Values estimated by a neural network for possibly hypothetical materials (not first-principles results):

Calculations on a crystalline Zr$_3$TaN$_4$/a-SiO$_2$ stack with ML-DFT-r2SCAN (remark: a learned potential made the glass; this method failed a lab check) yield an effective work function (EWF) of 4.67 eV.